Estimates, from a fitted model

# ML-estimated elastic constant c12 [GPa]
CS is 3.36
ordered K<sub>0.25</sub>Rb<sub>0.75</sub>I is 4.42
Cu0.97Au0.03 is 123
Rb<sub>3</sub>Ba<sub>2</sub>Ca<sub>3</sub>F<sub>13</sub> is 24.9
P6Y is 34.7
Ni<sub>0.14</sub>Fe<sub>0.86</sub> (Fm-3m) is 133
CaW<sub>6</sub>O<sub>13</sub> is 148
NaCdF<sub>3</sub> is 39.3